These calculated values have been blurred a little, so none is exact

compound & symmetry & case & functional & remark & result \\
\hline
wurtzite GaN & P63mc & C on Ga's site next to Mn on Ga's site & approximate HSE06 & - & pair binding energy for C_Ga (q = +1) + Mn_Ga (q = -1) -> (C_Ga-Mn_Ga) (q = 0) (positive if bound) 0.69 eV \\
m-HfO2 & - & Ti on the Hf site complexed with Sn on the Hf site (Ti_Hf–Sn_Hf) & approximate HSE06 & - & pair binding energy for Sn_Hf (q = 0) + Ti_Hf (q = -1) -> (Sn_Hf-Ti_Hf) (q = -1) (positive if bound) -0.31 eV \\
diamond cubic Si & - & interstitial O atom complexed with N on a lattice site (O_i–N_Si) & approximate HSE06 & - & (0/1-) thermodynamic transition level above the valence band edge 1.25 eV \\
Ga2O3 & C2/m & diffusion of interstitial Sb, β-phase, q=+5 & approximate r²SCAN & r2SCAN's barrier changed by +0.42 eV from the smaller supercell to the larger, so it may not be converged in the cell's size; In r2SCAN a form with the displaced host atom further from the guest, or the host further rearranged, lies up to 0.7 eV below the lowest compact form; The r2SCAN search in 90 sites also met a path whose top is at only about 1.3 eV & ΔEm ([0 0 1] direction) 1.99 eV \\